Machine-learning estimates for materials that may not exist (not first-principles results):

ML-r²SCAN gives amorphous silicon magnesium boron oxynitride (Mg/(Si+Mg+B) = 0.29, B/(Si+Mg+B) = 0.22, N/(N+O) = 0.76) (remark: a learned potential made the glass) a static k value of 8.7.
ML-r²SCAN predicts that amorphous H-Si (44 at.% Si, balance H, density 2.073 g/cm³) (remark: a learned potential made the glass) has a static k value of 10.5.
ML-r²SCAN gives amorphous Ti0.76W0.19Si0.05O2.19 (remark: a learned potential made the glass) a static k value of 22.5.
ML-r²SCAN predicts that amorphous La0.55Sc0.25Hf0.2O1.6 (remark: a learned potential made the glass) has a static k value of 23.7.
ML-r²SCAN predicts that amorphous zirconium hafnium oxynitride (Hf/(Zr+Hf) = 0.45, N/(N+O) = 0.22) (remark: a learned potential made the glass) has a static k value of 24.8.
ML-r²SCAN gives amorphous W67Si17Ge16 oxide (remark: a learned potential made the glass) a static k value of 8.3.
ML-r²SCAN gives amorphous lutetium yttrium silicon oxynitride (Y/(Lu+Y+Si) = 0.28, Si/(Lu+Y+Si) = 0.05, N/(N+O) = 0.07) (remark: a learned potential made the glass) a static k value of 16.6.
ML-r²SCAN predicts that amorphous Ba63Mg37 oxide (remark: a learned potential made the glass) has a static k value of 16.1.
ML-r²SCAN predicts that amorphous Zr89Mg7Sr4 oxynitride with 44% N (remark: a learned potential made the glass) has a static k value of 27.3.
ML-r²SCAN gives amorphous La35Sr35Mo30 oxide (remark: a learned potential made the glass) a static k value of 16.3.
ML-r²SCAN gives amorphous Ga0.87Ba0.13O1.44 (remark: a learned potential made the glass) a static k value of 11.3.
ML-r²SCAN gives amorphous hafnium aluminum oxynitride (Al/(Hf+Al) = 0.23, N/(N+O) = 0.41) (remark: a learned potential made the glass) a static k value of 20.9.
ML-r²SCAN gives amorphous Si29Fe28Zr27Hf16 oxide (remark: a learned potential made the glass) a static k value of 12.9.
ML-r²SCAN gives amorphous Ga0.08Ge0.49Te0.11Se0.32 (remark: a learned potential made the glass) a static k value of 22.3.
ML-r²SCAN predicts that amorphous Si0.46Hf0.42Al0.12O1.94 (remark: a learned potential made the glass) has a static k value of 8.8.
ML-r²SCAN predicts that amorphous Ni0.11Si0.82N0.07 (density 2.320 g/cm³) (remark: a learned potential made the glass) has a static k value of 17.4.
ML-r²SCAN predicts that amorphous Hf0.45Sc0.41Al0.14O1.725 (remark: a learned potential made the glass) has a static k value of 18.4.
ML-r²SCAN gives amorphous Lu0.66Zr0.26Ta0.08O1.71 (remark: a learned potential made the glass) a static k value of 17.9.
ML-r²SCAN gives amorphous Ge0.06Sb0.4S0.54 (remark: a learned potential made the glass) a static k value of 18.4.
ML-r²SCAN predicts that amorphous Sn0.38Na0.32Zn0.3O1.22 (remark: a learned potential made the glass) has a static k value of 12.3.
ML-r²SCAN predicts that amorphous Mg58Si34Ta8 oxide (remark: a learned potential made the glass) has a static k value of 8.8.
ML-r²SCAN predicts that amorphous In0.53Ge0.1As0.37 (remark: a learned potential made the glass) has a static k value of 24.7.
ML-r²SCAN predicts that amorphous P0.13Se0.56S0.31 (remark: a learned potential made the glass) has a static k value of 7.33.
ML-r²SCAN predicts that amorphous H46Ta21Si21C12 at 1.943 g/cm³ (remark: a learned potential made the glass) has a static k value of 13.3.